README: all listed values are machine-learned estimates of what the stated method would give and should not be cited as calculations or measurements. Some random noise has been added.

For an interstitial Ni atom at the junction of AuCu3 and SiGe(001) (remark: an idealized interface), estimated r2SCAN gives the segregation energy (dopant energy at the best interface site minus that inside the semiconductor) as -0.8 eV.
Estimated HSE06 predicts the pairing energy for neutral pair from neutral constituents (energy cost of separating the pair) for the Al_Si–Te_Si pair in elemental silicon to be 2.07 eV.
Applied to the platinum-platinum pair (Pt_Si–Pt_i) in zinc-blende SiC, estimated HSE06 gives the binding energy of the complex for neutral defects (positive means attraction) as 3.29 eV.
Within estimated HSE06, the complex binding energy (positive = bound) for neutral defects for substitutional hafnium adjacent to substitutional molybdenum in diamond-cubic germanium (Fd-3m) comes to about 1.15 eV.
The estimated HSE06 functional places the binding energy (positive if they attract) (between neutral defects) for As on Ge's site next to Au on Ge's site in diamond-cubic Ge (Fd-3m) at 1.05 eV.
The estimated r2SCAN value of the interface segregation energy for Zn substituting for Ge at the interface of TiSi on Ge(111) (remark: an idealized interface) is -0.8 eV.
Next is the defect in diamond cubic elemental silicon (Fd-3m, cubic) made by adding the S interstitial to a single Sb4V defect, where estimated HSE06 puts the sequential binding energy (energy with which the preformed neutral cluster holds one further neutral interstitial) at -0.1 eV.
